Neural-network predictions for materials that may not exist (not calculations):

In3AsS2 (Pmn21); ML-r2SCAN+rVV10 shifted to the HSE06 gap; Δn (long-wavelength limit) 0.13
CaNbO(IO3)5 (Cc); ML-r2SCAN shifted to the HSE06 gap; Δn (long-wavelength limit) 0.09
BaSr2Bi2 (P-3m1); ML-r2SCAN+rVV10 shifted to the HSE06 gap; Δn (long-wavelength limit) 0.06
KAl3Br8 (C2/m); ML-r2SCAN+rVV10 shifted to the HSE06 gap; Δn (long-wavelength limit) 0.04
Dy3Al2MoO9 (P-3m1); ML-r2SCAN+U shifted to the HSE06 gap; Δn (long-wavelength limit) 0.021
Na2CrCoI2O8 (P2); ML-r2SCAN+U shifted to the HSE06 gap; Δn (long-wavelength limit) 0.16
monoclinic Sr2MnMoO6; ML-r2SCAN+U shifted to the HSE06 gap; Δn (long-wavelength limit) 0.020
Rb3NbAuI9F (P-1); ML-r2SCAN+rVV10 shifted to the HSE06 gap; Δn (long-wavelength limit) 0.7